Surrogate-model predictions

formula	method	remark	work of separation (WoS) [J/m²]
Mo3Ga(111) [Pm-3n]/La2O2S(0001) [P-3m1] junction	ML-predicted r²SCAN+rVV10	this method failed a lab check: work of separation	2.53
HgF2(100) [Fm-3m]/Ca3WO6(001) [P21/c] junction	ML-predicted r²SCAN+rVV10	-	2.22
BP(110) [F-43m]/RbCaF3(110) [Pm-3m] junction	ML-predicted r²SCAN+rVV10	-	1.04
Ir2P(110) [Fm-3m]/Ni2In3(01-11) [P-3m1] junction	ML-predicted r²SCAN+rVV10	-	2.65
P42/mnm MnO2(100) on Pm-3m RbCaF3(100)	ML-predicted r²SCAN+rVV10	-	0.81
Nd(0001) [P63/mmc]/W(111) [Pm-3n] junction	ML-predicted r²SCAN+rVV10	-	3.69
Nb2Se9(010) [P-1]/CaSnO3(01-12) [R-3] junction	ML-predicted r²SCAN+rVV10	-	0.81
Ge4As2Te7(0001) [R-3m]/HfS2(0001) [P-3m1] junction	ML-predicted r²SCAN+rVV10	-	0.26
TlErS2(0001) [R-3m]/RbLuO2(0001) [R-3m] junction	ML-predicted r²SCAN+rVV10	-	0.47
Zr3O(0001) [R-3c]/Ni3Si(111) [Pm-3m] junction	ML-predicted r²SCAN+rVV10	-	4.59
Im-3m Ta(110) on I-4 Zr3Te(110)	ML-predicted r²SCAN+rVV10	-	3.94
Nb5Se4(100) [I4/m]/CdF2(111) [Fm-3m] junction	ML-predicted r²SCAN+rVV10	this method failed a lab check: work of separation	0.7
LuMg(100) [Pm-3m]/PbSe(100) [Fm-3m] junction	ML-predicted r²SCAN+rVV10	this method failed a lab check: work of separation	2.51
P42/mnm V8N(100) on Im-3m Ta(100)	ML-predicted r²SCAN+rVV10	-	4.62
Pnma CaSnO3(100) on P63mc GaN(11-20)	ML-predicted r²SCAN+rVV10	-	1.73
Ta(110) [Im-3m]/In2Si2O7(010) [C2/m] junction	ML-predicted r²SCAN+rVV10	this method failed a lab check: work of separation	2.85
P-3m1 TiTe2(0001) on P-3m1 Ag2BaS2(0001)	ML-predicted r²SCAN+rVV10	this method failed a lab check: work of separation	0.52
BaNb4O6(001) [P4/mmm]/AlB2(10-12) [P6/mmm] junction	ML-predicted r²SCAN+rVV10	-	2.11
VB2(10-12) [P6/mmm]/CuCrO2(1-102) [R-3m] junction	ML-predicted r²SCAN+rVV10	this method failed a lab check: work of separation	3.01
Cmcm ScSi(001) on P-3m1 SrMg2As2(0001)	ML-predicted r²SCAN+rVV10	this method failed a lab check: work of separation	1.22
Ni3Sn4(20-1) [C2/m]/KSmS2(0001) [R-3m] junction	ML-predicted r²SCAN+rVV10	this method failed a lab check: work of separation	0.48
Lu(0001) [P63/mmc]/Mo3Ge(111) [Pm-3n] junction	ML-predicted r²SCAN+rVV10	-	3.97
Mo3B2(110) [P4/mbm]/CsPbBr3(010) [Pnma] junction	ML-predicted r²SCAN+rVV10	this method failed a lab check: work of separation	1.45
ZrTe(10-11) [P-6m2]/Mo2C(111) [Pbcn] junction	ML-predicted r²SCAN+rVV10	-	3.25